Estimates, from a fitted model

# ML-estimated volume per atom [Å³ per atom]; ML-estimated Debye temperature [K]; ML-estimated formation enthalpy [eV/atom]; ML-estimated fusion temperature [kelvins]
AgGd5H2O9 | 13.55, 337, -3.0, 1772
LuZn7S6Cl5 | 22.1, 246, -1.3, 1184
Ge2Hg3K2Te8 | 33.7, 123, -0.38, 744
AgCaF3 | 14.39, 326, -2.9, 1127
H5WC3F4O3 (C2/c) | 10.89, 235, -1.2, 397
RbFeAs2O7 | 14.63, 366, -1.7, 1199
Rb2Cu6O7 (P4_2nm) | 15.27, 272, -1.0, 1220
Li11Ta3GeO15 | 9.31, 526, -2.6, 1562
VSb2H10Se2N12F6 (P2_1/m) | 12.39, 233, -0.42, 404
RbCoI4O4 | 26.3, 150, -0.9, 736
Ba2DyTaCu2O8 | 13.25, 390, -2.7, 1853
CoAu2Cl8 | 25.3, 147, -0.52, 465
H3Te2SC6 | 16.68, 185, 0.28, 603
Cd2HgSnS4 | 24.7, 190, -0.53, 1042
Gd4MnC2I3 | 26.0, 189, -1.0, 1457
InH2Se2I3N | 27.8, 133, -0.24, 511